Surrogate-model predictions

surrogate r2SCAN+rVV10 gives Ni2Si(001) on LiPb(11-20) a work of separation per unit area of 2.3 J/m2.